Rb2NaCaCl5 (Cmcm) by ML-r²SCAN+rVV10 -> mh* 4.3 m_e
NaAgAl2S4 (Pc) by ML-r²SCAN -> mh* 3.3 m_e
Cs6CdI8 (Fm-3m) by ML-r²SCAN+rVV10 -> mh* 5.5 m_e
Cs2Se4As (P-1) by ML-r²SCAN+rVV10 -> mh* 2.28 m_e